Machine-learning estimates for known or invented materials

Within ML-r2SCAN with HSE06 band edges, RhO2 on O-terminated diamond(111) (remark: this method failed a lab check) is found to have an n-type SBH of 3.75 eV.
Within ML-r2SCAN with HSE06 band edges, Ti2Ga3 on AlN(10-10) (remark: this method failed a lab check) is found to have an n-type SBH of 2.46 eV.
a film of Nb$_{4}$N$_{5}$ on β-Ga$_{2}$O$_{3}$ (001) was studied in ML-r2SCAN with HSE06 band edges (remark: this method failed a lab check), where its n-type SBH equals 0.24 eV.
ZrCr2 on InAs(001) was studied in ML-r2SCAN with HSE06 band edges (remark: this method failed a lab check), where its n-type SBH equals -0.39 eV.
Within ML-r2SCAN with HSE06 band edges, a film of CuAl on AlGaAs$_{2}$ (110) (remark: this method failed a lab check) is found to have an n-type SBH of 0.89 eV.
Within ML-r2SCAN with HSE06 band edges, a film of Zr$_{3}$Cu$_{4}$Si$_{2}$ on SiGe (110) (remark: this method failed a lab check) is found to have an n-type SBH of 0.50 eV.
a film of Zr$_{2}$Pd on GaN (000$\bar{1}$) was studied in ML-r2SCAN with HSE06 band edges (remark: this method failed a lab check), where its n-type SBH equals 0.42 eV.
a film of IrTe$_{2}$ on BeTe (001) was studied in ML-r2SCAN with HSE06 band edges (remark: this method failed a lab check), where its n-type SBH equals 2.23 eV.
ScAl3 on InAs(110) was studied in ML-r2SCAN with HSE06 band edges (remark: this method failed a lab check), where its n-type SBH equals -0.53 eV.
Sc5Sn3 on AlGaN2(10-10) was studied in ML-r2SCAN with HSE06 band edges (remark: this method failed a lab check), where its n-type SBH equals 1.57 eV.
Within ML-r2SCAN with HSE06 band edges, a film of Sc$_{5}$Si$_{3}$ on ZnO (000$\bar{1}$) (remark: this method failed a lab check) is found to have an n-type SBH of -0.02 eV.
Within ML-r2SCAN with HSE06 band edges, a film of RuB$_{2}$ on Si (001), with segregated In (remark: this method failed a lab check) is found to have an n-type SBH of 0.55 eV.
a film of La$_{2}$Sb on ZnO (10$\bar{1}$0) was studied in ML-r2SCAN with HSE06 band edges (remark: this method failed a lab check), where its n-type SBH equals -0.29 eV.
a film of Au$_{2}$Ga on β-Ga$_{2}$O$_{3}$ (001) was studied in ML-r2SCAN with HSE06 band edges (remark: this method failed a lab check), where its n-type SBH equals 0.91 eV.
a film of ZrSi on AlN (000$\bar{1}$) was studied in ML-r2SCAN with HSE06 band edges (remark: this method failed a lab check), where its n-type SBH equals 2.18 eV.
a film of ZrZn on ZnTe (001) was studied in ML-r2SCAN with HSE06 band edges (remark: this method failed a lab check), where its n-type SBH equals 1.20 eV.
Within ML-r2SCAN with HSE06 band edges, a film of TiC on AlN (000$\bar{1}$) (remark: this method failed a lab check) is found to have an n-type SBH of 0.61 eV.
a film of ZrPd$_{3}$ on AlN (10$\bar{1}$0) was studied in ML-r2SCAN with HSE06 band edges (remark: this method failed a lab check), where its n-type SBH equals 2.77 eV.
TaAl3 on H-terminated diamond(110) was studied in ML-r2SCAN with HSE06 band edges (remark: this method failed a lab check), where its n-type SBH equals 4.91 eV.
a film of ErS on ZnSe (110) was studied in ML-r2SCAN with HSE06 band edges (remark: this method failed a lab check; 4f levels left out), where its n-type SBH equals 0.64 eV.
Within ML-r2SCAN with HSE06 band edges, a film of NbPd$_{3}$ on diamond (111) (remark: this method failed a lab check) is found to have an n-type SBH of 4.12 eV.
TiRu on Ge(110) was studied in ML-r2SCAN with HSE06 band edges (remark: this method failed a lab check), where its n-type SBH equals 0.48 eV.
Within ML-r2SCAN with HSE06 band edges, a film of NiBi$_{2}$ on SiGe (110) (remark: this method failed a lab check) is found to have an n-type SBH of 0.75 eV.
a film of Nb$_{2}$AlC on AlP (110) was studied in ML-r2SCAN with HSE06 band edges (remark: this method failed a lab check), where its n-type SBH equals 0.44 eV.
a film of Pd$_{2}$B on CdS (000$\bar{1}$) was studied in ML-r2SCAN with HSE06 band edges (remark: this method failed a lab check), where its n-type SBH equals 0.43 eV.
a film of ScPd on 4H-SiC (0001) was studied in ML-r2SCAN with HSE06 band edges (remark: this method failed a lab check), where its n-type SBH equals 1.36 eV.
Within ML-r2SCAN with HSE06 band edges, a film of NbB on ZnS (110) (remark: this method failed a lab check) is found to have an n-type SBH of 1.25 eV.
Within ML-r2SCAN with HSE06 band edges, MoB on Si(110), with segregated Se (remark: this method failed a lab check) is found to have an n-type SBH of 0.31 eV.
Within ML-r2SCAN with HSE06 band edges, a film of Hf$_{3}$Rh$_{5}$ on 3C-SiC (110) (remark: this method failed a lab check) is found to have an n-type SBH of 0.68 eV.
a film of Ti$_{3}$Sb on c-BN (110) was studied in ML-r2SCAN with HSE06 band edges (remark: this method failed a lab check), where its n-type SBH equals 3.20 eV.
Within ML-r2SCAN with HSE06 band edges, a film of Ti$_{2}$AlC on Si (001) (remark: this method failed a lab check) is found to have an n-type SBH of 0.30 eV.
a film of LaIr$_{2}$ on BP (110) was studied in ML-r2SCAN with HSE06 band edges (remark: this method failed a lab check), where its n-type SBH equals 1.32 eV.